Compound; Symmetry; Functional; Remark; Result
tetragonal TaNi₆Al; No. 123; ML-r²SCAN; -; E_form -0.41 eV atom⁻¹
triclinic Cu₁₃P₂(22̄1) surface; No. 2; ML-r²SCAN; -; work function φ 4.84 eV
K2NdSmO4; R-3m; ML-r²SCAN; -; ε_elec from r2SCAN 3.52
BiMgPtO6; P42nm; ML-r²SCAN; -; estimated band-gap energy 0.00 eV
tetragonal V₂Ru₅GaB₂; No. 127; ML-r²SCAN; -; E_form -0.46 eV atom⁻¹
rhombohedral Y₈GeTe₄S₃(011̄2) surface; No. 166; ML-r2SCAN+rVV10; -; E_surf 0.81 J/m²
interface between Fe₃Ni and ZrO₂; -; ML-r²SCAN; "a learned potential made the glass; this method failed a lab check"; Φm,eff 4.29 eV
tetragonal SrBiMnFeO₅; No. 129; ML-r2SCANh; -; E_form -2.02 eV atom⁻¹